Estimates, from a fitted model

Columns: ML-estimated coefficient of thermal expansion [10⁻⁶/K]; ML-estimated characteristic Debye temperature [K]
CdMn is 19.5, 240
Sr$_2$CoSe$_3$ (space group Immm) is 15.0, 220
LuZr$_3$Cr$_6$ is 8.9, 330
Cs$_4$Nb$_2$Se$_4$O$_3$ is 25.5, 140
Ru$_{0.8}$V$_{0.2}$ is 8.4, 460
Mg$_{1.45}$Cr$_{1.55}$O$_4$ is 8.0, 640
CuDy2MgGe2 (space group Pnma) is 13.2, 340
Hf$_3$Si$_{0.6}$Ge$_{0.4}$C$_2$ is 7.8, 440
HfIn$_{0.288}$B$_{1.632}$ is 7.1, 540
Li2EuSiS4 is 15.1, 320
C$_2$Ge$_2$O$_8$Pb is 12.9, 310
In$_4$Pt is 16.0, 190
Mo0.99W0.01 is 5.1, 450
AlInO$_3$ is 6.6, 610
PrBe$_{13}$ is 8.4, 890
Fe$_{0.43}$Cl$_{0.57}$ is 20.8, 220